Surrogate-model predictions for real and hypothetical materials (not first-principles results):

ML-r2SCAN+U shifted to the HSE06 gap run on AgAu2AlO6 (space group C2/c) finished: direct absorption onset at α = 10 μm⁻¹ = 1.9 eV